Surrogate-model predictions

## Pm-3n Mo3Si(100) on Im-3m Nb(110)
ML-r2SCAN+rVV10 results
separation work: 4.53 J m⁻²